A machine-learned model estimated all of the following values to approximate the stated functional; they are not calculations or measurements. Some random noise has been added.

What does ML-estimated r2SCAN give for the best-site segregation energy (interface minus semiconductor interior) of substitutional In at the plane of contact between Ni2Si and Ge(110) (remark: an idealized interface)? -1.12 eV.
For the best-site segregation energy (interface minus semiconductor interior) of an interface between amorphous Al0.6Hf0.4O1.7 and SiGe(001) containing C on the Si sublattice (remark: an idealized interface; a learned potential made the glass), ML-estimated r2SCAN yields -1.2 eV.
For a system consisting of Se substituting for Ge at the HfSi (FeB type)/Ge(110) interface (remark: an idealized interface), the ML-estimated r2SCAN segregation energy (dopant energy at the best interface site minus that inside the semiconductor) is -2.8 eV.
In the case of Te occupying one Si site at the Si(110) face beneath a layer of Ni2Ga3 (relaxed from COD 7221118) (remark: an idealized interface), the segregation energy (dopant energy at the best interface site minus that inside the semiconductor) from ML-estimated r2SCAN is about -1.9 eV.
Evaluating the interface segregation energy (lowest-energy interface site minus semiconductor bulk site) for Zr6FeAl2 on Si(001) with Sn substituting for Si at the interface (remark: an idealized interface) with ML-estimated r2SCAN gives about -0.1 eV.
The ML-estimated r2SCAN number for the energy of segregation (dopant at the optimal interface site minus dopant in the semiconductor) of a single Co interstitial at the junction of Zr5Ge3 (Mn5Si3 type) and Si(110) (remark: an idealized interface) is -1.84 eV.
In ML-estimated r2SCAN, the segregation energy (minimum dopant energy over interface sites minus its energy within the semiconductor) associated with a single N atom replacing Si at the SiGe(110) face beneath a layer of PdSi (MnP type) (remark: an idealized interface) is -3.0 eV.
We consider the Ta interstitial at the boundary between Si(111) and a film of Au3Zn (remark: an idealized interface), for which the ML-estimated r2SCAN best-site segregation energy (interface minus semiconductor interior) is -1.3 eV.
The ML-estimated r2SCAN functional places the segregation energy (negative when the best interface site is more stable than a site inside the semiconductor) for a single N interstitial at the plane of contact between La5Si3 and Ge(111) (remark: an idealized interface) at -3.5 eV.
Note on the Pt3Si (cementite type)/Ge(001) heterointerface hosting an interstitial C atom (remark: an idealized interface): segregation energy per dopant atom with ML-estimated r2SCAN is -2.01 eV.
The ML-estimated r2SCAN result for the dopant segregation energy of Al at a site normally held by Si at the boundary between SiGe(001) and a film of amorphous Ti0.8Si0.2O2 (remark: an idealized interface; a learned potential made the glass) is -1.2 eV.
For a system consisting of one P atom in place of a host Si atom placed at the WSi2 (MoSi2 type)-on-SiGe(110) interface (remark: an idealized interface), the ML-estimated r2SCAN minimum segregation energy (interface minus semiconductor interior, at the most favourable site) is -1.0 eV.
This section concerns Pt5Ga3 on Si(001) with an extra H atom between lattice sites at the interface (remark: an idealized interface), whose segregation energy (dopant energy at the best interface site minus that inside the semiconductor) in ML-estimated r2SCAN is -0.94 eV.
